compound & symmetry & method & ρ0λ along the best axis [×10⁻¹⁶ Ω m²] \\
\hline
Sc₂VCo₃ & P6₃/mmc & ML-r2SCAN & 12 \\
HfMoIn & I4mm & ML-r2SCAN & 13 \\
Ag₂InCa & C2/c & ML-r2SCAN & 16 \\
SrNiGe & Pnma & ML-r2SCAN & 18 \\
ZrSc₅TaCo₂₄ & Cmcm & ML-r2SCAN & 16 \\
Zr2GaSn & P21/m & ML-r2SCAN & 12 \\
Th₅Rh₂ & C2/c & ML-r2SCAN & 20 \\
Y2CaCu2 & Immm & ML-r2SCAN & 14 \\
YTi₂U₃N₆ & C2/m & ML-r2SCAN & 18 \\
PmV₂Ge₂ & I4/mmm & ML-r2SCAN & 20 \\
CaPt₂Si₂ & P4/nmm & ML-r2SCAN & 10 \\
Ta₂Cr₃Pd₄Pt₆ & Pmm2 & ML-r2SCAN & 15 \\
Ca₆AsP₂Te₃ & C2/m & ML-r2SCAN+rVV10 & 28 \\
Sc₂ZrAu₉ & C222 & ML-r2SCAN & 15 \\
ZnInMg & R3̄m & ML-r2SCAN & 9 \\
In₃Sb₂Te & P6₃/mmc & ML-r2SCAN+rVV10 & 18 \\
La₆Y₉Re₂Pd₆Pt₂ & P3m1 & ML-r2SCAN & 27 \\
Sc₅Ti₅Si₆ & Amm2 & ML-r2SCAN & 22 \\
RhIr2GaB & P4/mmm & ML-r2SCAN & 14 \\
Tc7Al4 & P-6m2 & ML-r2SCAN & 10 \\
Hf₃Rh₂PdGa₃ & P6̄2m & ML-r2SCAN & 11 \\
Li₂Pd₅Te & I4/mmm & ML-r2SCAN & 14 \\
V₂InB & P6₃/mmc & ML-r2SCAN & 22 \\
Ni7Ge4 & P-6m2 & ML-r2SCAN & 10 \\